Surrogate-model predictions

| Crystal | Method | Remark | Work of separation [J/m²] |
|---|---|---|---|
| orthorhombic Zr₂Se(010)/trigonal La₂O₂Se(0001) junction | ML-predicted r2SCAN+rVV10 | this method failed a lab check: work of separation | 1.44 |
| Fm-3m Pt(110) on Fm-3m ScS(100) | ML-predicted r2SCAN+rVV10 | - | 3.21 |
| cubic Fe(111)/hexagonal WS₂(0001) junction | ML-predicted r2SCAN+rVV10 | this method failed a lab check: work of separation | 0.99 |
| Ir(001)/CrB-structured VB(101) interface | ML-predicted r2SCAN+rVV10 | this method has passed no lab check, and failed one on pairs that react | 5.41 |
| cubic NdPt₂(111)/cubic HfC(100) junction | ML-predicted r2SCAN+rVV10 | - | 2.52 |
| hexagonal Ru(0001)/orthorhombic YSi(010) junction | ML-predicted r2SCAN+rVV10 | - | 2.98 |
| Pb(111)/C(0001) (graphite type) interface | ML-predicted r2SCAN+rVV10 | this method failed its lab check | 0.36 |
| cubic Ti₃AlN(100)/cubic FeNi₃(111) junction | ML-predicted r2SCAN+rVV10 | - | 4.16 |
| R-3m KSmS2(0001) on P-3m1 MgCl2(0001) | ML-predicted r2SCAN+rVV10 | - | 0.17 |
| F-43m NdPdBi(100) on Fm-3m GeTe(100) | ML-predicted r2SCAN+rVV10 | - | 1.09 |
| rhombohedral NaNO₃(0001)/rhombohedral Ba₃As₂O₈(0001) junction | ML-predicted r2SCAN+rVV10 | - | 0.3 |
| cubic NdMg₂(111)/cubic LaH₂(111) junction | ML-predicted r2SCAN+rVV10 | - | 1.29 |